At the ML-DFT-HSE06 level, Cs₆Sb₃Sc in P2₁/m shows a predicted E_gap of 1.3 eV.

At the ML-DFT-HSE06 level, CsLuMgTe₃ in Cmcm shows a predicted E_gap of 2.5 eV.

According to ML-DFT-HSE06, Br₂Mg in P4₂/mnm has a predicted E_gap of 5.0 eV.

According to ML-DFT-HSE06, NaMn11Ge11O33(FeO3) in P1 has a predicted E_gap of 1.8 eV.

At the ML-DFT-HSE06 level, Pb15ZnCr16 in Im-3m shows a predicted E_gap of 0.0 eV.

According to ML-DFT-HSE06, AsCu₂Ga₃S₂Se₂ in I4̄m2 has a predicted E_gap of 1.2 eV.

At the ML-DFT-HSE06 level, K6Na3GaSb4 in P63/mmc shows a predicted E_gap of 1.3 eV.

At the ML-DFT-HSE06 level, As₁₆Au₃Mg₈RuSn₄ in I4̄m2 shows a predicted E_gap of 0.0 eV.

According to ML-DFT-HSE06, Cu₄Rh₅Te₉ in P4/mmm has a predicted E_gap of 0.0 eV.

At the ML-PBE0 level, Sr3AcO3N in Immm shows a predicted E_gap of 2.3 eV.

According to ML-DFT-HSE06, B₁₅Pd₃₀Rh₁₀Ti₉ in Pm has a predicted E_gap of 0.0 eV.

At the ML-DFT-HSE06 level, La3TiNb2O9 in C2/m shows a predicted E_gap of 0.5 eV.

According to ML-DFT-HSE06, MgMoO₈P₂ in Pc has a predicted E_gap of 1.9 eV.

At the ML-DFT-HSE06 level, BiCaISe₂ in P6₃mc shows a predicted E_gap of 2.0 eV.

According to ML-GW (G0W0@r²SCAN), ClCs₁₅O₂₄Zr₈ in P1 has a predicted E_gap of 5.2 eV.

According to ML-DFT-HSE06, Mg4Zn4Si3SnO16 in C2/c has a predicted E_gap of 4.8 eV.

According to ML-DFT-HSE06, AlFe₃Lu₂ in R3̄m has a predicted E_gap of 0.0 eV.

At the ML-DFT-HSE06 level, BeGa2P2O in Pmn21 shows a predicted E_gap of 2.0 eV.

At the ML-DFT-HSE06 level, AlH₆NaZn in P1̄ shows a predicted E_gap of 4.6 eV.

According to ML-DFT-HSE06, MgH₁₀C₈O₁₂ in P1̄ has a predicted E_gap of 3.9 eV.

At the ML-DFT-HSE06 level, F₆SnZn in P3̄1c shows a predicted E_gap of 6.3 eV.

At the ML-DFT-HSE06 level, KLi₂O₁₂Si₄Ta in C2 shows a predicted E_gap of 6.4 eV.

According to ML-DFT-HSE06, Al₆BrN₅Se in Cc has a predicted E_gap of 3.7 eV.

At the ML-DD-r²SCANH with spin-orbit coupling level, Li2BaCa2SiTe2 in R-3m shows a predicted E_gap of 1.0 eV.

At the ML-DFT-HSE06 level, Ba2LaSiGe5 in R3m shows a predicted E_gap of 0.0 eV.

According to ML-G0W0 with spin-orbit coupling, Bi3SbS6 in Cmce has a predicted E_gap of 1.1 eV.

According to ML-DFT-HSE06, Ag₂NaS₄Sb in I4̄2m has a predicted E_gap of 1.6 eV.

According to ML-DFT-HSE06, CsF₈Hg₂ in P6̄2m has a predicted E_gap of 0.0 eV.

At the ML-DFT-HSE06 level, Ca₂N₆NpPr₃ in C2/m (remark: 4f levels left out) shows a predicted E_gap of 1.0 eV.

According to ML-DFT-HSE06, Ag₃O₂₄Ru₂S₆Sb in P1 has a predicted E_gap of 2.6 eV.

According to ML-DFT-HSE06, CaCuLaMnO₆ in Pc has a predicted E_gap of 1.7 eV.

At the ML-GW (G0W0@r²SCAN) level, Cs2NaGdF6 in Fm-3m shows a predicted E_gap of 10.9 eV.